Estimated by a model fitted to DFT

| compound | space group | system | method | result |
|---|---|---|---|---|
| InGaZnO4 | P2/m | complex of Ge at a site normally held by Ga and substitutional Al on the Zn site at nearest-neighbour separation, an ordered alloy | ML-estimated HSE06 | binding energy (positive if they attract) (between neutral defects) -0.36 eV |
| monoclinic HfO2 | P21/c | Si on O's site next to interstitial Na | ML-estimated HSE06 | complex binding energy with E_F at mid-gap 0.35 eV |
| c-Si | - | first-neighbour pair formed by the O_i defect and the I-on-Si substitution | ML-HSE06 | binding energy associated with I_Si(+3) + O_i(0) → I_Si–O_i(+3) 0.14 eV |
| wurtzite AlN | - | In substituting for Al as a nearest neighbour of a single Fe atom replacing Al | estimated HSE06 | binding energy (positive if they attract) (between neutral defects) 0.01 eV |
| 4H-SiC | P63mc | Al_Si-F_i complex | ML-estimated HSE06 | binding energy of the pair in charge state 0 1.04 eV |
| wurtzite GaN | P63mc | F on N's site next to interstitial N | ML-HSE06 | pair binding energy at total charge +1 3.03 eV |
| rutile TiO2 | - | F_O-Si_Ti complex | estimated HSE06 | reaction energy gain for F_O(+1) + Si_Ti(0) → F_O–Si_Ti(+1) 0.05 eV |
| bixbyite In2O3 | Ia-3 | Si-on-In substitution and S occupying one O site side by side | ML-predicted HSE06 | defect-pair binding energy for S_O(0) + Si_In(+1) → S_O–Si_In(+1) 0.58 eV |
| α-quartz SiO2 | - | N interstitial as a nearest neighbour of an extra H atom between lattice sites | ML-predicted HSE06 | binding energy for H_i(+1) + N_i(0) → H_i–N_i(+1) 1.15 eV |
| α-Al2O3 | R-3c | Li_Al-V_Al pair | ML-predicted HSE06 | association energy for Li_Al(+1) + v_Al(+2) → Li_Al–v_Al(+3) 0.45 eV |
| C | Fd-3m | Cl_C-Cr_i pair | ML-estimated HSE06 | binding energy when E_F lies at the valence band's top -3 eV |
| hexagonal BN | - | vanadium at an interstitial site next to aluminum replacing boron | ML-estimated HSE06 | pair binding energy for Al<sub>B</sub> (q = 0) + vanadium<sub>i</sub> (q = +1) -> (Al<sub>B</sub>–vanadium<sub>i</sub>) (q = +1) (positive = bound) 1.11 eV |
| monoclinic gallium oxide | - | complex formed by an Al atom occupying a Ga lattice site and a vanadium interstitial | ML-estimated DFT-HSE06 | binding energy of the complex (positive = bound) for Fermi level at the host's own trapped hole's level 0.02 eV |
| monoclinic ZrO2 | P21/c | Ba replacing a Zr atom paired with Cl on the O site | estimated HSE06 | binding energy (positive if they attract) (Ba_Zr(+1) + Cl_O(+3) → Ba_Zr–Cl_O(+4)) 0.77 eV |
| zinc-blende GaAs | F-43m | Br_As-S_As complex | ML-estimated HSE06 | binding energy for all-neutral constituents 0.22 eV |